Surrogate-model predictions

Q: What does surrogate HSE06 give for a complex of a single Y atom replacing In and the F_O substitutional defect at nearest-neighbour separation in InGaZnO4 (P2/m) (an ordered alloy)?
A: The binding energy (positive if they attract) (between neutral defects) is 0.14 eV.

Task: estimate the ML-HSE06 result for substitutional Si on the Ga sublattice next to a C atom at an interstitial site in wurtzite GaN.
Answer: equilibrium binding energy at the conduction band's bottom 1.05 eV

Task: estimate the estimated HSE06 result for a nearest-neighbor pair of the carbon vacancy and iron at a silicon site in 4H-SiC.
Answer: binding energy (positive if they attract) (Fermi level at the conduction band's bottom) 2.06 eV

Task: estimate the estimated HSE06 result for B on La's site next to C on La's site in hexagonal La2O3 (P-3m1).
Answer: binding energy of the pair in charge state -1 1.14 eV

Q: What does estimated HSE06 give for As on F's site next to interstitial Cr in CaF2 (Fm-3m)?
A: The binding energy (positive if they attract) (As_F(0) + Cr_i(+1) → As_F–Cr_i(+1)) is 2.09 eV.

Task: estimate the ML-HSE06 result for the complex formed by Mo-site Be and the vanadium interstitial in 2H-MoS2 (P6_3/mmc, no. 194).
Answer: complex binding energy for Be(Mo)^2- + vanadium(i)^2+ ⇌ (Be(Mo)–vanadium(i))^0 (energy released on pairing) 2.47 eV

Q: What does surrogate HSE06 give for As at a Si site next to Hf at a Si site in low quartz (SiO2)?
A: The binding energy for all-neutral constituents is 0.35 eV.

Q: What does estimated HSE06 give for the 1NN complex of the Cd-on-Zn substitution with Re substituting for Zn in wurtzite ZnO?
A: The stabilization energy of the pair in Cd_Zn(0) + Re_Zn(+3) → Cd_Zn–Re_Zn(+3) is 0.09 eV.

Q: What does ML-estimated HSE06 give for Ca at a site normally held by Hf with a single K interstitial as its nearest neighbour in polar orthorhombic HfO2?
A: The binding energy for Ca_Hf(-2) + K_i(-1) → Ca_Hf–K_i(-3) is 0.23 eV.

Task: estimate the ML-estimated HSE06 result for the B_Hf-Mg_Hf complex in zircon-type HfSiO4.
Answer: energy lowering upon pairing, B_Hf(-1) + Mg_Hf(-2) → B_Hf–Mg_Hf(-3) -0.32 eV

Q: What does ML-HSE06 give for the Mg_In-Sc_Ga complex in In0.5Ga0.5As, with In and Ga in alternate (001) planes (the real alloy is mostly random)?
A: The binding energy for Mg_In(-1) + Sc_Ga(0) → Mg_In–Sc_Ga(-1) is -0.01 eV.

Q: What does estimated HSE06 give for Al on Ga's site next to interstitial Cl in β-Ga2O3?
A: The charge-conserving binding energy for Al_Ga(0) + Cl_i(+1) → Al_Ga–Cl_i(+1) is 0.17 eV.

Task: estimate the ML-predicted HSE06 result for a complex of S in place of one O atom and a Ti_Be substitution in wurtzite BeO.
Answer: pair binding energy (S_O(0) + Ti_Be(+1) → S_O–Ti_Be(+1)) 0.55 eV

Q: What does ML-HSE06 give for the Fe_Al-Y_Al complex in wurtzite AlN?
A: The neutral binding energy is 0.09 eV.

Q: What does ML-predicted HSE06 give for Be replacing an Al atom next to Zr substituting for Al in α-Al2O3?
A: The stabilization energy of the pair in Be_Al(-1) + Zr_Al(+1) → Be_Al–Zr_Al(0) is 0.81 eV.

Task: estimate the ML-HSE06 result for a substitutional zinc atom complexed with interstitial vanadium in Si-I.
Answer: binding energy (isolated defects minus complex) for Zn_Si^{-} + vanadium_i^{+} ⇌ (Zn_Si–vanadium_i)^{0} 1.96 eV